Estimates for ideal, clean interfaces

ScRh3(111) grown on ErAuSn(110)
functional: ML-r2SCAN+rVV10
remark: this method failed a lab check: work of separation
work of separation: 3.25 J/m²

lutetium(0001) grown on zirconium pentatelluride (010)
functional: ML-r2SCAN+rVV10
work of separation: 1.86 J/m²

copper gallium oxide (01-12) grown on zinc gallate (100)
functional: ML-r2SCAN+rVV10
work of separation: 1.73 J/m²

P-3m1 Ta2C(0001) on P-3c1 Mg4Nb2O9(0001)
functional: ML-r2SCAN+rVV10
remark: this method failed a lab check: work of separation
work of separation: 3.06 J/m²

LiZn(111) grown on Hf3AlN(001)
functional: ML-r2SCAN+rVV10
work of separation: 2.14 J/m²

PtSn2(111) grown on scandium fluoride (110)
functional: ML-r2SCAN+rVV10
remark: this method failed a lab check: work of separation
work of separation: 0.28 J/m²

monoclinic bismuth vanadate (010) grown on lithium fluoride (100)
functional: ML-r2SCAN+rVV10
work of separation: 0.33 J/m²

copper(100) grown on hafnium monosilicide (210)
functional: ML-r2SCAN+rVV10
work of separation: 3.1 J/m²

titanium monoboride (001) grown on cubic hafnium oxide (111)
functional: ML-r2SCAN+rVV10
remark: this method failed a lab check: work of separation
work of separation: 1.87 J/m²

α-W(110) grown on magnesium silicon nitride (010)
functional: ML-r2SCAN+rVV10
remark: this method failed a lab check: work of separation
work of separation: 2.56 J/m²

Pm-3m YPt3(110) on Fd-3m SrPd2(100)
functional: ML-r2SCAN+rVV10
work of separation: 3.04 J/m²

ThRh3(111) grown on barium stannate (100)
functional: ML-r2SCAN+rVV10
remark: this method failed a lab check: work of separation
work of separation: 2.3 J/m²

Cmc21 BaMgF4(010) on P3121 BaZnO2(10-12)
functional: ML-r2SCAN+rVV10
work of separation: 0.93 J/m²

AgMg(110) on Ti5Si3(10−10) (Mn5Si3 structure)
functional: ML-r2SCAN+rVV10
remark: this method has passed no lab check, and failed one on pairs that react
work of separation: 2.21 J/m²

titanium monoboride (101) grown on niobium monoxide (100)
functional: ML-r2SCAN+rVV10
work of separation: 4.89 J/m²

NbAu2(10-10) grown on lead telluride (100)
functional: ML-r2SCAN+rVV10
remark: this method failed a lab check: work of separation
work of separation: 2.17 J/m²

calcium(110) grown on orthorhombic barium titanate (100)
functional: ML-r2SCAN+rVV10
remark: this method failed a lab check: work of separation
work of separation: 2.38 J/m²

BaMoO3(110) grown on Mo3Ga(110)
functional: ML-r2SCAN+rVV10
work of separation: 2.48 J/m²

lanthanum(111) on a wurtzite-structured gallium nitride (10−10) substrate
functional: ML-r2SCAN+rVV10
remark: this method failed its lab check
work of separation: 2.64 J/m²

aluminum antimonide (100) grown on cesium auride (110)
functional: ML-r2SCAN+rVV10
work of separation: 0.84 J/m²

TiW(110) [bcc (110)] grown on FeNi(101)
functional: ML-r2SCAN+rVV10
work of separation: 4.81 J/m²

indium bismuthide (102) grown on KAgO(101)
functional: ML-r2SCAN+rVV10
remark: this method failed a lab check: work of separation
work of separation: 0.56 J/m²

P42/mnm CrO2(101) on Pmmn Cu3Al(100)
functional: ML-r2SCAN+rVV10
work of separation: 2.51 J/m²

ThNi2(0001) grown on indium phosphide (111)A
functional: ML-r2SCAN+rVV10
remark: this method failed a lab check: work of separation
work of separation: 3.37 J/m²